Surrogate-model predictions

Cmcm Nb2B3(010) on P4/nmm SrHCl(001) was studied in ML-predicted r2SCAN+rVV10 (remark: this method failed a lab check: work of separation), where its interface separation energy equals 0.48 J/m².

Within ML-predicted r2SCAN+rVV10, BaF2(111) with a NbIr3(111) overlayer (remark: this method failed a lab check: work of separation) is found to have an interface separation energy of 0.83 J/m².

Within ML-predicted r2SCAN+rVV10, ZrTe3(001) with a CuAl2(101) overlayer is found to have an interface separation energy of 0.86 J/m².

Within ML-predicted r2SCAN+rVV10, La2O2S(01-11) with a ScPt3(100) overlayer (remark: this method failed a lab check: work of separation) is found to have an interface separation energy of 1.55 J/m².

Pm-3m AuZn(111) on P63/mmc WSe2(0001) was studied in ML-predicted r2SCAN+rVV10 (remark: this method failed a lab check: work of separation), where its interface separation energy equals 0.59 J/m².

Within ML-predicted r2SCAN+rVV10, CsGeI3(11-20) with a ZnGa2O4(110) overlayer is found to have an interface separation energy of 0.56 J/m².

SrBiO3(011) with a K3Sb(0001) overlayer was studied in ML-predicted r2SCAN+rVV10, where its interface separation energy equals 1.05 J/m².

Within ML-predicted r2SCAN+rVV10, Pnma TiSi(001) on P21/m PbTi3O7(001) (remark: this method failed a lab check: work of separation) is found to have an interface separation energy of 1.92 J/m².

Within ML-predicted r2SCAN+rVV10, Cmcm Pd3S(001) on P4/nbm BaAl2Te4(100) (remark: this method failed a lab check: work of separation) is found to have an interface separation energy of 1.16 J/m².

SnO2(110) with a PdS(101) overlayer was studied in ML-predicted r2SCAN+rVV10, where its interface separation energy equals 1.1 J/m².

Within ML-predicted r2SCAN+rVV10, HfW2(100) with a bcc W(110) overlayer is found to have an interface separation energy of 5.71 J/m².

Within ML-predicted r2SCAN+rVV10, Ag3PS4(100) with a Ta2Se(001) overlayer (remark: this method failed a lab check: work of separation) is found to have an interface separation energy of 0.43 J/m².

Within ML-predicted r2SCAN+rVV10, LuRh2(110) with a Pd4S(001) overlayer is found to have an interface separation energy of 4.12 J/m².

Within ML-predicted r2SCAN+rVV10, Ti6Ge5(011) with a Sc5Ge3(10-10) overlayer is found to have an interface separation energy of 2.68 J/m².

PdTe(10-10) with a PtSn(10-11) overlayer was studied in ML-predicted r2SCAN+rVV10, where its interface separation energy equals 1.52 J/m².

Within ML-predicted r2SCAN+rVV10, Ca4Bi2O(001) with a Mo5Si3(100) overlayer (remark: this method failed a lab check: work of separation) is found to have an interface separation energy of 1.51 J/m².

ZrTe3(001) with a Gd2BiO2(001) overlayer was studied in ML-predicted r2SCAN+rVV10, where its interface separation energy equals 2.13 J/m².

Ag2F(10-10) with a FeAl3Si2(001) overlayer was studied in ML-predicted r2SCAN+rVV10, where its interface separation energy equals 3.05 J/m².

Within ML-predicted r2SCAN+rVV10, PdP2O6(210) with a NiB(111) overlayer (remark: this method failed a lab check: work of separation) is found to have an interface separation energy of 1.36 J/m².

I4/mcm Ta2Ni(211) on Pm-3m TbMg(100) was studied in ML-predicted r2SCAN+rVV10, where its interface separation energy equals 3.38 J/m².

V3Sn(100) with a NdB6(111) overlayer was studied in ML-predicted r2SCAN+rVV10, where its interface separation energy equals 2.82 J/m².

Within ML-predicted r2SCAN+rVV10, SrCaSn(100) with an ErMg(111) overlayer (remark: this method failed a lab check: work of separation) is found to have an interface separation energy of 1.39 J/m².

Within ML-predicted r2SCAN+rVV10, TeO2(101) with a Pd(111) overlayer (remark: this method failed a lab check: work of separation) is found to have an interface separation energy of 1.2 J/m².

Within ML-predicted r2SCAN+rVV10, Sn(101) with a TaAs2(10-1) overlayer is found to have an interface separation energy of 1.13 J/m².